Estimates, from a fitted model

For each compound: ML-estimated work function Φ [electron volts]; ML-estimated atomic volume [Å³]; ML-estimated melting point [kelvins]
Dy2Mn2CdGe2S10 | 5.11 21.8 1300
B$_{4.222}$C$_{0.95}$Co$_{0.05}$ | 5.09 7.57 2500
Ba$_{0.38}$Sr$_{0.62}$TiO$_{3}$ | 4.30 12.27 2000
Rb$_{2}$SeI$_{6}$ | 5.13 41.1 690
Ga$_{5}$Si$_{2}$H$_{6}$I$_{2}$ | 4.58 20.4 530
PbB$_{6}$ | 4.56 10.27 1900
NiPr$_{2}$ | 2.84 26.1 900
La$_{0.3}$Ca$_{0.7}$B$_{6}$ | 2.60 10.00 2700
Bi1.75Se2.7Sb0.25S0.3 (R-3m) | 5.36 27.9 960
Pt$_{3}$PbO | 4.81 16.17 1300
CsAl$_{5}$S$_{8}$ | 4.89 24.1 1400
Co0.98Al2.02O4 | 4.86 9.50 2200
AlSe | 5.36 24.3 1400
ZrC$_{0.0364}$In$_{0.8736}$ | 3.95 21.8 1700
Lu2CdGe2 | 3.94 21.2 1700
Co19Ge12 | 4.76 12.31 1300
CuC$_{6}$ (Pm$\bar{3}$m, #221) | 5.31 9.94 1300
SDy2 | 3.06 24.4 2100
TmPt$_{5}$ | 4.90 17.38 2200
CuPdO$_{2}$ | 5.74 11.42 1500
V0.9Ce0.1Ba | 2.67 34.7 990
ScCuSeO | 4.49 14.94 1600
MoCuO5 | 6.44 14.47 890
MoC | 4.98 10.25 2900
La$_{0.84}$Ba$_{0.16}$O$_{6}$ | 5.00 15.59 740
Sr$_{3}$PbC | 2.39 31.2 1400
P$_{0.7}$As$_{0.3}$ | 4.30 20.3 930
Zr$_{0.25}$Ti$_{0.75}$C$_{0.91}$ | 4.18 11.32 3200
LaAl$_{6}$ (Pm$\bar{3}$m, #221) | 3.84 20.4 1400
ZnBi$_{2}$O$_{4}$ | 5.09 15.52 1100
Na$_{0.8}$Br$_{0.2}$ | 2.70 33.5 630
MnPO$_{3}$ | 4.89 11.83 1300